ML estimates for known or invented materials.

At the ML-r²SCAN+rVV10 level, silicon calcium magnesium oxide glass (Si₀.₃₄Ca₀.₃₅Mg₀.₃₁O₁.₃₄) (remark: a learned potential made the glass) shows a Young's modulus of 87 GPa.
According to ML-r²SCAN+rVV10, tantalum scandium lead oxide glass (Ta₀.₅₂Sc₀.₂₆Pb₀.₂₂O₁.₉₁) (remark: a learned potential made the glass) has a Young's modulus of 78 GPa.
According to ML-r2SCAN meta-GGA, glassy Ni-B-Si (29 at.% B and 3 at.% Si, balance Ni) (remark: a learned potential made the glass; the modulus is about 15% above a fully relaxed glass's) has a Young's modulus of 152 GPa.
At the ML-r²SCAN+rVV10 level, amorphous Sb23Zr23Se54 (remark: a learned potential made the glass) shows a Young's modulus of 34.3 GPa.